Surrogate-model predictions for materials that may not exist:

ML-DFT (r2SCAN) run on MgAl2SiN4 (space group Pmn2_1) finished: ion-clamped dielectric constant (r²SCAN) = 4.1
ML-r2SCAN+rVV10 run on Pb(111) on TiO2(001) (brookite structure) (remark: this method failed a lab check) finished: interfacial cleavage energy = 0.5 J/m²